crystal & method & remark & electron barrier [eV] \\
\hline
Zr₃Au/N-terminated diamond (001) interface & ML-r2SCAN with HSE06 band edges & this method failed a lab check & 3.54 \\
PtZn on Si(110), with segregated Cl & ML-r2SCAN with HSE06 band edges & this method failed a lab check & 0.52 \\
Rh₃Se₈/InGaAs₂ (110) interface & ML-r2SCAN with HSE06 band edges & this method failed a lab check & -0.02 \\
LaPd3 on Si(110), with segregated In & ML-r2SCAN with HSE06 band edges & this method failed a lab check & 0.62 \\
Zr₅Si₃/GaN (101̄0) interface & ML-r2SCAN with HSE06 band edges & this method failed a lab check & 0.80 \\
YIn/AlGaN₂ (0001) interface & ML-r2SCAN with HSE06 band edges & this method failed a lab check & 1.39 \\
AgZn/Ge (001) interface & ML-r2SCAN with HSE06 band edges & this method failed a lab check & 0.65 \\
RuGa/Ge (001) interface & ML-r2SCAN with HSE06 band edges & this method failed a lab check & 0.65 \\
MgCu2 on Cd2SeTe(001) & ML-r2SCAN with HSE06 band edges & this method failed a lab check & -0.18 \\
V₂Ga₅/N-terminated diamond (001) interface & ML-r2SCAN with HSE06 band edges & this method failed a lab check & 3.26 \\
YGa₂/diamond (111) interface & ML-r2SCAN with HSE06 band edges & this method failed a lab check & 4.00 \\
BePd/AlN (101̄0) interface & ML-r2SCAN with HSE06 band edges & this method failed a lab check & 2.87 \\
TiRh3 on β-Ga2O3(001) & ML-r2SCAN with HSE06 band edges & this method failed a lab check & 0.28 \\
Pt2Ga3 on In2AsP(001) & ML-r2SCAN with HSE06 band edges & this method failed a lab check & 0.04 \\
YSi/AlGaN₂ (0001̄) interface & ML-r2SCAN with HSE06 band edges & this method failed a lab check & 1.85 \\
LaZn₄/β-Ga₂O₃ (100) interface & ML-r2SCAN with HSE06 band edges & this method failed a lab check & 0.10 \\